Surrogate-model predictions

hexagonal V2AlC(0001) on a cubic ScPd3(111) substrate by ML-r2SCAN+rVV10 => work per unit area to separate the interface into two free surfaces 4.7 J/m²
Fm-3m YH2(110) on I4/mcm Hf2Si(211) by ML-r2SCAN+rVV10 => work per unit area to separate the interface into two free surfaces 1.8 J/m²
Au(111)/KBr(110) (rock salt structure) by ML-r2SCAN+rVV10 (remark: this method failed a lab check: a work of adhesion's change between two substrates) => reversible work per unit area to separate the interface into two free surfaces 0.5 J/m²
orthorhombic NbB(001) on a monoclinic Ti8Se3(001) substrate by ML-r2SCAN+rVV10 => work per unit area to separate the interface into two free surfaces 3.9 J/m²
hexagonal Co(10-10) on a cubic Ag(110) substrate by ML-r2SCAN+rVV10 => work per unit area to separate the interface into two free surfaces 2.9 J/m²
Fd-3m PrPt2(100) on P4/mmm TiAl(001) by ML-r2SCAN+rVV10 => work per unit area to separate the interface into two free surfaces 4.3 J/m²
cubic Cs(100) on a cubic PdCu3(111) substrate by ML-r2SCAN+rVV10 => work per unit area to separate the interface into two free surfaces 1.2 J/m²
cubic YAg(110) on an orthorhombic Ru2Si(010) substrate by ML-r2SCAN+rVV10 => work per unit area to separate the interface into two free surfaces 3.4 J/m²
tetragonal NbAs(001) on an orthorhombic Rb2S3(010) substrate by ML-r2SCAN+rVV10 (remark: this method failed a lab check: work of separation) => work per unit area to separate the interface into two free surfaces 3 J/m²
In(101)/IrSi(011) (MnP structure) by ML-r2SCAN+rVV10 (remark: this method has passed no lab check, and failed one on pairs that react) => reversible work per unit area to separate the interface into two free surfaces 1.9 J/m²
cubic NdHg(111) on a cubic CoAl(100) substrate by ML-r2SCAN+rVV10 => work per unit area to separate the interface into two free surfaces 3.7 J/m²
P4/mcc TaTe4(100) on I41/a HfGeO4(112) by ML-r2SCAN+rVV10 (remark: this method failed a lab check: work of separation) => work per unit area to separate the interface into two free surfaces 0.5 J/m²
cubic NdS(100) on a TaN(11-20) [P-6m2] substrate by ML-r2SCAN+rVV10 => work per unit area to separate the interface into two free surfaces 2.1 J/m²
trigonal PtSe2(0001) on a cubic ZrN(100) substrate by ML-r2SCAN+rVV10 => work per unit area to separate the interface into two free surfaces 1.5 J/m²
trigonal La2O2S(0001) on a cubic K2PdCl6(111) substrate by ML-r2SCAN+rVV10 => work per unit area to separate the interface into two free surfaces 0.7 J/m²
Fm-3m Rh(100) on I4/mmm Ba2ZrS4(101) by ML-r2SCAN+rVV10 (remark: this method failed a lab check: work of separation) => work per unit area to separate the interface into two free surfaces 1.9 J/m²
hexagonal Ti3Al(0001) on an orthorhombic NiSb2(010) substrate by ML-r2SCAN+rVV10 => work per unit area to separate the interface into two free surfaces 2.5 J/m²
cubic NbO(100) on a cubic LaSb(100) substrate by ML-r2SCAN+rVV10 => work per unit area to separate the interface into two free surfaces 1.6 J/m²
tetragonal MnAl(201) on a tetragonal Ta2B(211) substrate by ML-r2SCAN+rVV10 => work per unit area to separate the interface into two free surfaces 3.9 J/m²
tetragonal Mo3B2(110) on a hexagonal ScB2(0001) substrate by ML-r2SCAN+rVV10 => work per unit area to separate the interface into two free surfaces 6.3 J/m²
trigonal Co2AlSi2(11-20) on a tetragonal NbIr(101) substrate by ML-r2SCAN+rVV10 => work per unit area to separate the interface into two free surfaces 4.1 J/m²
trigonal TiTe2(0001) on a tetragonal MoO2(100) substrate by ML-r2SCAN+rVV10 => work per unit area to separate the interface into two free surfaces 0.3 J/m²
cubic TaIr3(111) on a tetragonal CoPt(101) substrate by ML-r2SCAN+rVV10 => work per unit area to separate the interface into two free surfaces 5 J/m²
V(110)/Mo-terminated MoB2(0001) (rhombohedral MoB2 structure) by ML-r2SCAN+rVV10 (remark: this method has passed no lab check, and failed one on pairs that react) => reversible work per unit area to separate the interface into two free surfaces 5.1 J/m²